Calculated results with some random noise added

Formula; Space group; System; Theory; Remark; Result
InGaZnO4; P2/m; Sn on the In site paired with a missing In atom, an ordered alloy; approximate HSE06; "the host may rearrange around Sn_In–v_In(+1); the host may rearrange around v_In(0)"; binding energy for Sn_In(+1) + v_In(0) → Sn_In–v_In(+1) 0.32 eV
wurtzite GaN; -; Mg atom occupying a Ga site beside C substituting for Ga; approximate HSE06; -; binding energy (attraction positive) for C_Ga(+1) + Mg_Ga(-1) → C_Ga–Mg_Ga(0) 1.11 eV
hexagonal La2O3; P-3m1; N_O-V_O complex; approximate HSE06; a level of N_O–v_O may be missing; -2/-3 thermodynamic level below the CBM 0.34 eV
cubic InP; F-43m; one Si atom in place of a host In atom immediately neighbouring a single In vacancy; approximate HSE06; "Si_In–v_In(+1) can rearrange into a lower defect; the host may rearrange around Si_In–v_In(+1); Si_In–v_In can rearrange into a lower defect"; ε(+1/0) referenced to the valence band edge 0.34 eV
monoclinic ZrO2; -; Nb on Zr's site next to interstitial H; approximate HSE06; -; complex binding energy for total charge +2 -0.09 eV
h-BN; P63/mmc; N substituting for B in the first coordination shell of an empty B lattice site; approximate HSE06; "N_B–v_B(+3) can rearrange into a lower defect; a lower state of N_B–v_B(+3) may be missing; N_B–v_B(+3) may not be converged; N_B(+2) may not be converged; v_B can rearrange into a lower defect"; binding energy (positive if they attract) (N_B(+2) + v_B(0) + h⁺ → N_B–v_B(+3)) 4.29 eV
monoclinic HfO2; -; Ta on the Hf sublattice and S occupying one O site side by side; approximate HSE06; "the host may rearrange around S_O–Ta_Hf(+7); S_O–Ta_Hf(+7) may not be converged; S_O–Ta_Hf(+5) may not be converged; the host may rearrange around S_O–Ta_Hf(+5); a level of S_O–Ta_Hf may be missing"; transition level below conduction band (+7/+5) 4.8 eV
SiC; F-43m; Au on interstitial sites in charge state +1, 3C; approximate r2SCAN; -; migration barrier (in all three dimensions) 1.63 eV
alpha-quartz SiO2; -; nearest-neighbor pair of substitutional C on the Si sublattice and C at a Si site; approximate HSE06; "C_Si–C_Si(0) may not be converged; the host may rearrange around C_Si–C_Si(-1)"; ε(0/-1) above the valence band maximum 5.74 eV
periclase (MgO); -; Ti_Mg-V_O complex; approximate HSE06; -; binding energy (positive if they attract) (Fermi level at mid-gap) -0.48 eV
Hf0.5Zr0.5O2 in hafnia's polar orthorhombic form, with Hf and Zr in alternate (001) planes; -; mobile interstitial Ge in the 0 charge state; approximate HSE06; -; migration barrier (along [0 0 1]) 1.35 eV
β-Ga2O3; -; C on O's site next to Sn on Ga's site; approximate HSE06; -; binding energy of the complex formed via C_O(-2) + Sn_Ga(+1) → C_O–Sn_Ga(-1) 1.64 eV
TiN; Fm-3m; C on the N site paired with a N vacancy, rock-salt; approximate r2SCAN; -; migration barrier (in all three dimensions) 4.38 eV
YF3; Pnma; 0 state of Pd interstitial, orthorhombic; approximate r2SCAN; -; rate-limiting migration barrier (along [0 1 0]) 0.04 eV
bulk 2H-WS2; -; interstitial Ga atom carrying total charge +1; approximate HSE06; r2SCAN's barrier changed by -0.15 eV from the smaller supercell to the larger, so it may not be converged in the cell's size; activation energy for migration (within the (0 0 1) plane) 1.44 eV
Si2N2O; Cmc21; single O atom replacing N immediately neighbouring the Si monovacancy; approximate HSE06; "O_N–v_Si can rearrange into a lower defect; v_Si(-3) may not be converged; v_Si can rearrange into a lower defect"; binding energy (positive if they attract) (O_N(+1) + v_Si(-3) → O_N–v_Si(-2)) 4.33 eV